According to ML-r²SCAN and HSE06, trigonal Cu6O5Rb4 (space group P31m) has an ε(0) of 6.23.
According to ML-r²SCAN, cubic AlGa2Sc5 (space group Fm-3m) has an ω_p of 1.74 eV.